Output of a DFT surrogate for known or invented materials (not calculations).

Task: estimate the ML-r2SCAN+rVV10 with HSE06 band edges result for a film of ZrPtGe(001) (Pnma) on magnesium chloride (0001) (P-3m1), lattice match 2 (remark: this method failed a lab check).
Answer: Schottky barrier to the conduction band 1.80 eV

Task: estimate the ML-r2SCAN+rVV10 with HSE06 band edges result for a film of titanium aluminide (101) (P4/mmm) on Ag$_{2}$HgSiS$_{4}$(110) (I-42m) (remark: this method failed a lab check).
Answer: Schottky barrier to the conduction band 0.22 eV

Task: estimate the ML-r2SCAN+rVV10 with HSE06 band edges result for a film of silver subfluoride (10-10) (P-3m1) on SiGe(110) (F-43m) (remark: this method failed a lab check).
Answer: Schottky barrier to the conduction band 0.89 eV

Task: estimate the ML-r2SCAN+rVV10 with HSE06 band edges result for a film of ruthenium diboride (001) (Pmmn) on lithium zinc nitride (110) (F-43m) (remark: this method failed a lab check).
Answer: Schottky barrier to the conduction band 0.49 eV

Q: What does ML-r2SCAN+rVV10 with HSE06 band edges give for Fm-3m Ag(111) on 4H SiC(11-20) (remark: this method failed a lab check)?
A: The Schottky barrier to the conduction band is 1.66 eV.

Task: estimate the ML-r2SCAN+rVV10 with HSE06 band edges result for Fm-3m Pt(100) on C2/c ZrMo2O8(20-1) (remark: this method failed a lab check).
Answer: Schottky barrier to the conduction band 0.81 eV

Task: estimate the ML-r2SCAN+rVV10 with HSE06 band edges result for a film of HoTl(110) (Pm-3m) on lutetium oxide (110) (Ia-3) (remark: this method failed a lab check; 4f levels left out).
Answer: Schottky barrier to the conduction band 0.94 eV

Task: estimate the ML-r2SCAN+rVV10 with HSE06 band edges result for a film of TaMoN(001) (P4/nmm) on molybdenum disulfide (0001) (P6$_{3}$/mmc) (remark: this method failed a lab check).
Answer: Schottky barrier to the conduction band 0.34 eV

Task: estimate the ML-r2SCAN+rVV10 with HSE06 band edges result for Fm-3m Pt(110) on Fm-3m MgS(100) (remark: this method failed a lab check).
Answer: Schottky barrier to the conduction band 1.63 eV

Q: What does ML-r2SCAN+rVV10 with HSE06 band edges give for a film of IrGe(001) (Pnma) on CaAgP(10-10) (P-62m) (remark: this method failed a lab check)?
A: The Schottky barrier to the conduction band is 0.13 eV.

Q: What does ML-r2SCAN+rVV10 with HSE06 band edges give for Pm-3m Sc3InN(110) on P21/c HfO2(11-1) (remark: this method failed a lab check)?
A: The Schottky barrier to the conduction band is 0.87 eV.

Q: What does ML-r2SCAN+rVV10 with HSE06 band edges give for a film of tungsten diboride (0001) (P6$_{3}$/mmc) on SrMg$_{2}$As$_{2}$(10-11) (P-3m1) (remark: this method failed a lab check)?
A: The Schottky barrier to the conduction band is 0.27 eV.